Surrogate-model predictions

formula & space group & system & method & remark & result \\
\hline
monoclinic HfO2 & P21/c & 1NN complex of the Ta-on-Hf substitution with the Sc-on-Hf substitution & ML-HSE06 & - & binding energy (positive if they attract) (Sc_Hf(-1) + Ta_Hf(+1) → Sc_Hf–Ta_Hf(0)) 0.29 eV \\
bixbyite Y2O3 & - & 1NN complex of the Si_Y substitutional defect with In on the Y sublattice & ML-predicted HSE06 & - & complex binding energy for total charge +2 0.4 eV \\
ZnTe & F-43m & +1 state of mobile interstitial Al, zinc-blende & ML-HSE06 & - & migration enthalpy 0.99 eV \\
Si & Fd-3m & Ta migration by the interstitial mechanism, diamond-cubic, charge +2 & surrogate r2SCAN & - & kinetic barrier to long-range diffusion 2.36 eV \\
GeO2 & - & Mn_int carrying total charge +1, α-quartz & ML-HSE06 & - & migration enthalpy 0.25 eV \\
wurtzite GaN & - & Hf on Ga's site next to Zn on Ga's site & ML-HSE06 & - & energy gain upon Hf_Ga(+1) + Zn_Ga(-1) → Hf_Ga–Zn_Ga(0) 0.57 eV \\
zinc-blende ZnS & - & W_Zn + V_Zn complex [+2] & ML-predicted r2SCAN & - & diffusion barrier 1.94 eV \\
wurtzite AlN & - & nearest-neighbor pair of a sodium atom at an interstitial site and manganese substituting for aluminum & ML-estimated HSE06 & - & binding energy (positive if they attract) (Mn_Al(-1) + Na_i(+1) → Mn_Al–Na_i(0)) 0.87 eV \\
fluorite CeO2 & - & Ti replacing a Ce atom beside O substituting for Ce & ML-HSE06 & - & binding energy associated with O_Ce(+2) + Ti_Ce(0) → O_Ce–Ti_Ce(+2) 0.8 eV \\
Hf0.5Zr0.5O2 in hafnia's polar orthorhombic form, with Hf and Zr in alternate (001) planes & - & nearest-neighbor pair of a H interstitial and a Ge_Zr substitution & ML-predicted HSE06 & - & neutral-state association energy 1.3 eV \\
θ-Al2O3 & - & K atom at an interstitial site paired with interstitial Na & surrogate HSE06 & - & complex binding energy for total charge +2 -0.34 eV \\
hafnon, HfSiO4 & - & single Nb atom replacing Si immediately neighbouring substitutional Ge on the Hf site & ML-predicted HSE06 & shallow levels aren't counted & ε(-1/-2) − E_V 5.34 eV \\
4H-SiC & - & B-on-C substitution adjacent to Pd at a site normally held by C & estimated HSE06 & shallow levels aren't counted & thermodynamic -1/-2 level above the valence band 2.5 eV \\
β-Ga2O3 & - & F_i-Ga_i complex & estimated HSE06 & shallow levels aren't counted & transition level above valence band (+2/0) 4 eV \\
tetragonal SrTiO3 & - & F_i interstitial beside sulfur on the oxygen site & surrogate HSE06 & - & binding energy (positive if they attract) (S_O(+6) + F_i(0) → S_O–F_i(+6)) 0.92 eV \\
C & Fd-3m & nearest-neighbour pair of Te substituting for C and an interstitial C atom & surrogate HSE06 & - & defect-pair binding energy for Te_C(0) + C_i(0) → Te_C–C_i(0) 5.04 eV \\
bixbyite In2O3 & - & interstitial Be next to interstitial Cl & ML-estimated HSE06 & - & binding energy (positive if they attract) (Be_i(+2) + Cl_i(+1) → Be_i–Cl_i(+3)) -0.44 eV \\
α-BeO & - & Ba_Be-Ca_Be complex & ML-predicted HSE06 & - & binding energy in the neutral charge state 0.42 eV \\
cubic Sc2O3 & Ia-3 & one W atom in place of a host Sc atom next to Lu on the Sc sublattice & ML-HSE06 & shallow levels aren't counted & charge transition level (0/-1) below the conduction band minimum 0.58 eV \\
β-Si3N4 & - & Ta_Si substitution paired with a vacancy on the nitrogen site & ML-HSE06 & - & fixed-charge binding energy for Ta_Si(+1) + v_N(+1) → Ta_Si–v_N(+2) 0.34 eV \\
hexagonal La2O3 & - & nearest-neighbor pair of a Co interstitial and C in place of one O atom & estimated HSE06 & - & binding energy of the complex formed via C_O(-1) + Co_i(+1) → C_O–Co_i(0) 0.92 eV \\
monoclinic ZrO2 & P21/c & single Fe interstitial and a vacant Zr site side by side & ML-estimated HSE06 & shallow levels aren't counted & -1/-2 ionization level above the VBM 2.27 eV \\
crystalline InGaZnO4, with Ga and Zn ordered in rows & - & Zn_Ga substitution beside Y at a Ga site & estimated HSE06 & shallow levels aren't counted & +1/0 thermodynamic level (from VBM) 0.19 eV \\
germanium & - & Ge vacancy paired with one Zn atom in place of a host Ge atom at nearest-neighbour distance & ML-estimated HSE06 & shallow levels aren't counted & transition level for 0/-1 relative to the VBM 0.06 eV \\